Compound & Symmetry & Functional & ΔE$_f$ [eV per atom] \\
\hline
AsBi$_4$Mg$_4$Sb$_7$ & Cmmm & ML-r2SCAN meta-GGA & -0.09 \\
AgCaTe$_3$Y & Cmcm & ML-r2SCAN+rVV10 & -1.33 \\